According to ML-r²SCAN, Y2NiSnSe6 in Pnma has a vibrational free energy (200 K) of -3.2 meV/atom.